Machine-learning estimates, not calculations

Task: estimate the estimated r2SCAN result for substitutional Ti on the C sublattice diffusing with a C vacancy carrying total charge 0 in C (diamond-cubic).
Answer: diffusion barrier 8.89 eV

Task: estimate the estimated r2SCAN result for I on interstitial sites in charge state +1 in cubic BN.
Answer: migration barrier 3.01 eV

Q: What does ML-estimated r2SCAN give for the Co interstitial, q = 0 in SiGe (ordered zinc-blende)?
A: The kinetic barrier to long-range diffusion is 0.38 eV.

Task: estimate the ML-r2SCAN result for mobile interstitial Mn carrying total charge +2 in cuprite Cu2O.
Answer: migration barrier 0.5 eV